# Neural-network predictions for materials that may not exist (not calculations)

Calculations on Na migration by the vacancy mechanism in NaAlTe2 in I-42d (charge: 1, path: the easiest) with ML-r2SCAN+rVV10 on a learned potential's paths yield a migration barrier of 0.25 eV.
Calculations on the BaSnO$_{3}$/K$_{x}$Na$_{1-x}$NbO$_{3}$ (x = 0.5) interface grown on LaYO$_{3}$(001) with an ML model of a dielectric-dependent hybrid + SOC (remark: this method failed a lab check) yield an electron barrier from the first layer into the second of 0.29 eV.